# Properties predicted by machine learning (not calculations)

| Compound | Space group | Method | Refractive index |
|---|---|---|---|
| Mg2CoSi2O7 | P-421m | ML-r2SCAN+U and HSE06 | 1.63 |
| Sr4GeO6 | R-3c | ML-PBEsol+U | 2.0 |
| YLiS2 | P63/mmc | ML-HSE06 hybrid DFT | 2.2 |
| Ba3MgTi2Zn3O11 | P1 | ML-HSE06 hybrid DFT | 1.9 |
| La5Mo2O12 | C2/m | ML-r2SCAN and HSE06 | 2.2 |
| Na3TaTe3S | R3m | ML-HSEsol, of the electrons alone, at long wavelengths | 2.1 |
| Zn2V2O7 | Ima2 | ML-r2SCAN, of the electrons alone, at long wavelengths | 2.2 |
| RhOCl | F-43m | ML-HSE06 hybrid DFT | 2.4 |
| Pr2Sn2O7 | Cmc21 | ML-HSE06 hybrid DFT | 2.0 |
| ScISi | F-43m | ML-r2SCAN meta-GGA | 3.5 |
| AgZn2CoO4 | I-42m | ML-HSE06 hybrid DFT | 2.3 |
| Tm2Hf4Pb3O14 | Pnma | ML-r2SCAN meta-GGA | 2.3 |
| HfGeO4 | I41/a | ML-HSE06 hybrid DFT | 2.0 |
| SrAs2O6 | Fddd | ML-r2SCAN meta-GGA | 1.8 |
| Be13C5N2 | P-3m1 | ML-PBEsol+U | 2.7 |
| Ba2CdSe3 | P-3m1 | ML-HSE06 hybrid DFT | 2.4 |
| Na2La8ZrCo2O18 | P63/mmc | ML-r2SCAN+U and HSE06 | 2.0 |
| Te3SO8 | P-1 | ML-r2SCAN and r2SCAN+rVV10 | 2.1 |
| ZnSbAsO6 | P-31c | ML-HSE06 hybrid DFT | 1.9 |
| Sr4PNTe | Cmcm | ML-HSE06 hybrid DFT | 2.5 |
| Ba3Sc4O9 | R3 | ML-r2SCAN, of the electrons alone, at long wavelengths | 2.1 |
| CrFePSO6 | C2/c | ML-HSE06 hybrid DFT | 1.9 |
| Ba3LaScS6 | R-3c | ML-r2SCAN and r2SCAN+rVV10 | 2.3 |
| SrSnF4 | I41/a | ML-r2SCAN+U and HSE06 | 1.66 |